Estimated by a model fitted to DFT

Formula; Symmetry; System; Method; Remark; Result
monoclinic HfO₂; -; Al atom occupying a Hf lattice site adjacent to a N interstitial; ML-hybrid DFT (HSE06); shallow levels aren't counted; transition level above valence band (0/-2) 3.07 eV
monoclinic ZrO₂; -; Sb atom occupying a Zr lattice site adjacent to a W atom occupying a Zr lattice site; ML-predicted hybrid DFT (HSE06); shallow levels aren't counted; transition level above valence band (-1/-2) 4.99 eV
HfZrO₄ (hafnium zirconium oxide); Pc; Re atom occupying a Zr lattice site adjacent to an Y atom occupying a Hf lattice site, atomically ordered alloy; ML-estimated hybrid DFT (HSE06); shallow levels aren't counted; transition level above valence band (+2/+1) 2.58 eV
4H-SiC; P63mc; C on Si's site next to Nb on C's site; ML-hybrid DFT (HSE06); shallow levels aren't counted; transition level above valence band (0/-1) 2.85 eV